Learned estimates of DFT results for real and hypothetical materials

ML-r2SCAN+rVV10 run on amorphous Zn48Si44Ti8 oxide (remark: a learned potential made the glass) finished: Young's modulus = 78 GPa
ML-r2SCAN+rVV10 run on amorphous Hf90Te10 oxide (remark: a learned potential made the glass) finished: Young's modulus = 135 GPa
ML-r2SCAN meta-GGA run on amorphous Fe53Nb13Ta21Si13 (remark: a learned potential made the glass; the modulus is about 15% above a fully relaxed glass's) finished: Young's modulus = 155 GPa
ML-r2SCAN+rVV10 run on amorphous C75H14B11 at 1.950 g/cm³ (remark: a learned potential made the glass) finished: Young's modulus = 192 GPa